Rough figures, taken from calculations and perturbed at random.

For a system consisting of the AgNbO₃/SrSn₀.₅Ti₀.₅O₃ interface, pseudomorphic on KTaO₃(001) (remark: this method failed a lab check: barrier for electrons), the approximate dielectric-dependent hybrid+SOC barrier height for electrons going from AgNbO₃ to SrSn₀.₅Ti₀.₅O₃ is 1.68 eV.
Approximate PBE0 | a complex of S incorporated on the O sublattice and Li incorporated on the Ga sublattice in monoclinic gallium sesquioxide (remark: Li_Ga–S_O(+4) has rearranged away from the named sites) | (2+/4+) CTL above the VBM | about 2.6 eV
Our approximate HSE06 hybrid DFT estimate of the E_bind for neutral pair from neutral constituents (> 0 is attractive) for a complex of Ta incorporated on the Zr sublattice and Sc incorporated on the Zr sublattice in monoclinic zirconium(IV) oxide (P2₁/c, monoclinic) is 4.44 eV.
At the approximate r2SCAN meta-GGA level, the site-energy difference ΔE (In₀.₅Al₀.₅P interior − In₀.₅Ga₀.₅P interior) for the In₀.₅Al₀.₅P/In₀.₅Ga₀.₅P(001) heterojunction with an interfacial Sb_P defect (1.55·10¹⁴ at./cm²) is about 0.16 eV.
As for vacancy-assisted diffusion of substitutional Al on Mo sites in bcc molybdenum (Im-3m, cubic), the E_form(vacancy) with approximate r2SCAN meta-GGA comes out at about 3.0 eV.
Density functional theory with approximate HSE06 hybrid DFT puts the E_bind for EF at the VBM (> 0 is attractive) for a complex of interstitial Li and a Ga-on-As antisite in zincblende gallium monoarsenide at about -0.09 eV.
The metastable (3−/2−) CTL below the CBM that approximate HSE06 hybrid DFT assigns to a complex of C incorporated on the O sublattice and C incorporated on the O sublattice in monoclinic HfZrO₄ (hafnium zirconate) (Pc, monoclinic, alloy in an ordered configuration) (remark: a level of C_O–C_O may be missing) is about 0.1 eV.
